Learned estimates of DFT results (not first-principles results):

When Au migration by the vacancy mechanism in Au2SiS3 (Cmc21) (charge: 1, path: the easiest) is calculated with ML-r2SCAN on a learned potential's paths, the migration energy is 0.66 eV.
When amorphous Ta67B33 oxide is calculated with ML-r2SCAN+rVV10 (remark: a learned potential made the glass), the gravimetric density is 6.09 g/cc.
When Ba_i in ordered Ba1.5Sr0.5Si (Ibam, no. 72) is calculated with ML-DD-RSH-CAM (remark: further charges may be stable), the ε(0/+) − E_v is 0.31 eV.
When Ti3Au4 (P6_3/m, no. 176) is calculated with ML-PBEsol, the electron-phonon resistivity at 300 K is 69 micro-ohm cm.
We ran ML-r2SCAN+rVV10 on an As2Te3(100) (C2/m)/InGaSb2(100) (P-4m2) [zincblende (110)] junction (remark: this method failed a lab check) and found that its ideal work of separation (W_sep) is 0.28 J m-2.
We ran ML-r2SCAN+rVV10 on AgIn3As2Se2 (001) (P-4m2, no. 115) (from the bulk band edges) and found that its ionization potential (IP) is 5.26 eV.
When C4H8N10O6 (P-1, no. 2) is calculated with ML-r2SCAN+rVV10, the ΔH_f is -0.09 eV atom⁻¹.
We ran ML-r2SCAN on Sc3Si5 on a GaN(000-1) substrate and found that its interfacial energy σ is -0.04 J m-2.